Estimates, from a fitted model

For each compound: ML-estimated volume per atom V₀ [Å³]; ML-estimated Young's modulus [GPa]
CsSrHf3H6N7 | 12.75, 87
KAl(WO4)2 | 15.94, 70
EuNi2Mn2C | 13.96, 144
CdF21Mn3Rb7 | 16.28, 32.4
CoP2H4CO7 | 10.33, 56
F8ZnC3BrN | 14.80, 18.3
Cs2MgSiO4 | 17.77, 66
Tl2Mg4V4O15 | 13.51, 96
Li5GaH5I3N (P-1) | 19.00, 21.8
AgBMo5 | 14.26, 269
C3AsClO3F10 | 14.50, 14.2
Ba3Cu4Te4 | 27.6, 59
CoH18CBrN6O3 (P213) | 9.12, 27.9
La3Nb3Ge3W2O22 | 13.20, 130
CaBi3 | 30.5, 34.8
Cs2SnHgTe4 | 39.3, 20.1
VNiAs2 | 14.52, 168
K4MgCdN4O10 | 15.66, 36.4
Se0.2Ga0.8 | 22.0, 71
RbBe4Al4B3O15 | 10.40, 173
Dy2Pb4O11 | 13.59, 137
NdTe0.98O0.02Br | 32.2, 46.6
Zr2In | 22.3, 135
NaVSCl2O4 | 17.35, 30.8